README: all listed values are machine-learned estimates of what the stated method would give and should not be cited as calculations or measurements. Some random noise has been added.

If you need the pairwise binding energy for a defect pair in MgO (Fm-3m) with an extra Fe atom between lattice sites next to the Nb interstitial (remark: all defects neutral), ML-HSE06 gives about 4.2 eV.
For the O_i defect next to a single H atom replacing S in zinc-blende ZnS, we find the ML-HSE06 pairing energy (isolated neutral defects minus neutral pair, positive if bound) to be 3.8 eV.
Question: For the nearest-neighbour pair of Sn occupying one N site and a single Sb atom replacing O in orthorhombic Si2N2O, what is the defect binding energy (pair and separate parts all uncharged, positive means bound) in ML-HSE06? Answer: about 1.75 eV.
For a system consisting of the Zr_i defect immediately neighbouring the Br_O substitutional defect in HfZrO4, the ML-HSE06 binding energy (energy released when two neutral defects form a neutral pair) is -1.1 eV.
Checked the ML-HSE06 neutral-pair binding energy (positive when the pair is more stable than its separate neutral parts) for the Nb interstitial and interstitial Ta in adjacent positions in the bulk 2H-MoS2 lattice and got 1.1 eV.
Property: pair stabilization energy (energy saved by combining two neutral defects into a neutral complex); system: the nearest-neighbour pair of the V_O defect and Sb at a site normally held by O in HfZrO4; ML-HSE06 value: 3.4 eV.
Question: For one Na atom in place of a host Sr atom directly beside a single Te atom replacing O in tetragonal SrTiO3, what is the binding energy (separated minus paired, all defects neutral) in ML-HSE06? Answer: 1.6 eV.
The ML-HSE06 functional places the defect binding energy (pair and separate parts all uncharged, positive means bound) for substitutional P on the O site directly beside the Mn-on-Ga substitution in β-Ga2O3 at 0.4 eV.
The ML-HSE06 prediction for the binding energy (cost of moving the two defects far apart, all species neutral) of the Au_Si substitutional defect in the first coordination shell of one O atom in an interstitial position in SiO2 (P3221) is about 2.18 eV.
The ML-HSE06 data give the neutral-pair binding energy (positive when the pair is more stable than its separate neutral parts) for cuprite Cu2O with interstitial W sitting right next to the C interstitial as 3.1 eV.
Method: ML-HSE06; property: defect-pair binding energy (all species neutral, positive for attraction); structure: one Li atom in an interstitial position and the P_O substitutional defect on neighbouring sites in Sc2O3; value: about 2.8 eV.
With ML-HSE06, the pair stabilization energy (energy saved by combining two neutral defects into a neutral complex) for Ge at a site normally held by Ga immediately neighbouring one Se atom in place of a host Sb atom in zinc-blende GaSb is about 0.3 eV.
